Estimated by a model fitted to DFT

According to surrogate r2SCAN+rVV10, FePt (101) with a Mo$_3$Ga (110) overlayer has a W$_{sep}$ of 4.17 J/m2.
At the surrogate r2SCAN+rVV10 level, Pm-3m BaMoO3(100) on Pm-3m ScPt(110) shows a W$_{sep}$ of 2.12 J/m2.
At the surrogate r2SCAN+rVV10 level, Ca (110) with a PrH$_2$ (111) overlayer shows a W$_{sep}$ of 0.92 J/m2.
At the surrogate r2SCAN+rVV10 level, t-ZrO$_2$ (001) with a Tb (0001) overlayer (remark: this method failed a lab check: work of separation) shows a W$_{sep}$ of 2.2 J/m2.
At the surrogate r2SCAN+rVV10 level, BaO$_2$ (001) with a Ta$_2$C (0001) overlayer (remark: this method failed a lab check: work of separation) shows a W$_{sep}$ of 5.88 J/m2.
According to surrogate r2SCAN+rVV10, Na$_3$Sb (0001) with a BaAgP (0001) overlayer has a W$_{sep}$ of 1 J/m2.
At the surrogate r2SCAN+rVV10 level, the Os (0001)/layered boron nitride-structured BN (0001) interface (remark: this method failed its lab check) shows a W$_{sep}$ of 0.5 J/m2.
According to surrogate r2SCAN+rVV10, VRh$_3$ (111) with a Rh (100) overlayer has a W$_{sep}$ of 5.05 J/m2.